Estimated by a model fitted to DFT

ML-estimated r²SCAN+rVV10 gives Ce(111)/AlF3(11−20) (rhombohedral trifluoride type) (remark: this method failed a lab check: a work of adhesion's change between two substrates) a work of separation of 0.93 J/m².